Estimated by a model fitted to DFT

| Crystal | Space group | System | Method | Remark | Result |
|---|---|---|---|---|---|
| m-HfO2 | - | Ta-on-Hf substitution complexed with a W-on-Hf substitution | ML-HSE06 | - | binding energy (> 0 is attractive) for neutral defects 0.11 eV |
| zinc blende ZnSe | - | Ga-on-Zn substitution complexed with a S-on-Se substitution | ML-estimated HSE06 | - | binding energy (> 0 is attractive) for (Ga_Zn-S_Se)^{-1} from Ga_Zn^{-1} + S_Se^{0} 0.24 eV |
| quartz (SiO2) | P3221 | Nb-on-Si substitution complexed with the vanadium interstitial | surrogate HSE06 | shallow levels aren't counted | trap level E_t − E_v (-1/-2) 7.6 eV |
| InGaZnO4 | P2/m | P-on-Ga substitution complexed with a Ta-on-Zn substitution, modeled as an ordered alloy | surrogate HSE06 | - | binding energy (> 0 is attractive) for (P_Ga-Ta_Zn)^{+1} from P_Ga^{0} + Ta_Zn^{+1} 0.31 eV |